Learned estimates of DFT results for possibly hypothetical materials (not calculations)

| formula | space group | system | theory | remark | result |
|---|---|---|---|---|---|
| Ca2ZrTiSi2O10 | P-1 | substitutional vanadium impurity at the Ti site, in the growth regime where the defect forms most readily | ML-r2SCAN with HSE06 band edges | further charges may be stable | formation energy with Fermi level in mid gap -0.02 eV |
| Y3AgSiS7 | P63 | S on Si's site, in the growth that favours it most | ML-r2SCAN with HSE06 band edges | further charges may be stable | formation energy with Fermi level in mid gap 2.37 eV |
| Mg3Bi2 | P-3m1 | substitutional vanadium impurity at the Mg site, in the growth regime where the defect forms most readily | ML-r2SCAN+rVV10 with HSE06 band edges | further charges may be stable | formation energy with Fermi level in mid gap 1.04 eV |
| K2Zn3Se4 | Ibam | substitutional Ba impurity at the K site, in the growth regime where the defect forms most readily | ML-r2SCAN with HSE06 band edges | further charges may be stable | formation energy with Fermi level in mid gap 0.05 eV |
| Si3O4N2H2 | I-42d | N vacancy, in the growth regime where the defect forms most readily | ML-r2SCAN with HSE06 band edges | further charges may be stable | formation energy with Fermi level in mid gap 3.37 eV |
| Ca4Sb2O | I4/mmm | substitutional F impurity at the O site, in the growth regime where the defect forms most readily | ML-r2SCAN+rVV10 with HSE06 band edges | further charges may be stable | formation energy with Fermi level in mid gap -0.31 eV |
| Mg2OS | I-42d | Mg-on-S antisite, in the growth regime where the defect forms most readily | ML-r2SCAN with HSE06 band edges | further charges may be stable | formation energy with Fermi level in mid gap 1.73 eV |
| MgMoO4 | P2/c | Ni interstitial defect | an ML model of the study of a defect (r2SCAN, against HSE06's band edges) | further charges may be stable | defect's formation energy in mid-gap, under the growth that favours it -0.71 eV |
| TiO2 | P21/c | N on O's site, in the growth that favours it most | ML-r2SCAN with HSE06 band edges | further charges may be stable | formation energy with Fermi level in mid gap 2.41 eV |
| GaAl3N4 | Pm | substitutional Ho impurity at the Ga site, in the growth regime where the defect forms most readily | ML-r2SCAN with HSE06 band edges | further charges may be stable | formation energy with Fermi level in mid gap 1.91 eV |
| Bi2Se3 | Pnma | substitutional Hf impurity at the Bi site | an ML model of the study of a defect (r2SCAN+rVV10, against HSE06's band edges) | further charges may be stable | defect's formation energy in mid-gap, under the growth that favours it 0.47 eV |
| YSbO4 | I41/a | Sb-on-Y antisite, in the growth regime where the defect forms most readily | ML-r2SCAN with HSE06 band edges | further charges may be stable | formation energy with Fermi level in mid gap 0.62 eV |
| SrP2 | P21/c | substitutional Nb impurity at the P site, in the growth regime where the defect forms most readily | ML-r2SCAN with HSE06 band edges | further charges may be stable | formation energy with Fermi level in mid gap 3.72 eV |
| Ga4AsP3 | P-43m | substitutional S impurity at the As site, in the growth regime where the defect forms most readily | ML-r2SCAN with HSE06 band edges | further charges may be stable | formation energy with Fermi level in mid gap 0.44 eV |
| Cd3Sc2Ge3O12 | Ia-3d | O vacancy | an ML model of the study of a defect (r2SCAN, against HSE06's band edges) | further charges may be stable | defect's formation energy in mid-gap, under the growth that favours it 0.23 eV |
| TiVRhAl | F-43m | V vacancy, in the growth that favours it most | ML-r2SCAN with HSE06 band edges | further charges may be stable | formation energy with Fermi level in mid gap 1.04 eV |